According to ML-r2SCAN+rVV10 shifted to the HSE06 gap, NpAgRbCl₆ (P3̄1c, #163) has a birefringence at 589 nm of 0.047.